These calculated values have been blurred a little, so none is exact

compound & system & functional & remark & result \\
\hline
diamond-cubic carbon & interstitial Au diffusion, 1+ charge state & approximate r²SCAN & - & ΔEm for 3D migration 5.04 eV \\
diamond-cubic germanium & interstitial Ti diffusion, 2+ charge state, unpaired electrons: 2 & approximate r²SCAN & - & ΔEm for 3D migration 0.66 eV \\
corundum alumina & interstitial Sn diffusion, 4+ charge state & approximate HSE06 & 1 of the search's elastic bands or relaxations gave no result, which could hide a lower path; In r2SCAN a form with the displaced host atom further from the guest, or the host further rearranged, lies up to 0.4 eV below the lowest compact form & ΔEm for 3D migration 3.78 eV \\
4H-silicon carbide & Si-vacancy-assisted migration of Si-site S, 2- charge state & approximate r²SCAN & - & (0 0 1) in-plane migration barrier 4.71 eV \\
zircon-type ZrSiO4 & interstitial Ti diffusion, 4+ charge state & approximate HSE06 & In r2SCAN a form with the displaced host atom further from the guest, or the host further rearranged, lies up to 0.6 eV below the lowest compact form & migration energy barrier along the [0 0 1] direction 1.1 eV \\
rock-salt magnesium oxide & interstitial Cl diffusion, 1+ charge state & approximate r²SCAN & - & ΔEm for 3D migration 1.98 eV \\
ordered ferroelectric HZO & interstitial H diffusion, 1+ charge state & approximate r²SCAN & - & (0 1 0) in-plane migration barrier 1.12 eV \\
wurtzite gallium nitride & interstitial La diffusion, 3+ charge state & approximate HSE06 & In r2SCAN a form with the displaced host atom further from the guest, or the host further rearranged, lies up to 0.8 eV below the lowest compact form & (0 0 1) in-plane migration barrier 0.52 eV \\